tetragonal Nb5PdPt4 (P4/mmm, No. 123), (102) slab
functional: ML-r²SCAN
WF: 4.46 eV

Zr3In3Si2 (P-62m)
functional: ML-r²SCAN
estimated band gap E_g: 0.00 eV

non-crystalline Si–Te–S (30 at.% Si, 48 at.% Te and 22 at.% S)
functional: ML-r2SCAN+D3
remark: a learned potential made the glass
E_form: -0.18 eV per atom

film of InGaP2 (100) [zincblende (110)] on V3Si (111)
functional: ML-r2SCAN+rVV10
remark: this method failed a lab check
work of interfacial separation: 3.20 J/m^2

non-crystalline SiScYTaOx (Si:Sc:Y:Ta = 36:27:26:11)
functional: ML-r²SCAN
remark: a learned potential made the glass
E_form: -3.35 eV per atom

trigonal PoTe2 (P-3m1, No. 164), (10-11) slab
functional: ML-r2SCAN+rVV10
surface energy γ: 0.32 J/m^2

rhombohedral Ba2Li12IrPt3O15 (R-3, No. 148)
functional: ML-r²SCAN
estimated band gap E_g: 0.45 eV

GaP0.875As0.125–Ge0.84375Si0.15625 heterointerface, pseudomorphic on Ge(110)
functional: ML-HSE06+SOC
remark: this method failed a lab check
band offset VBM(GaAs0.125P0.875) − VBM(Si0.15625Ge0.84375): -0.76 eV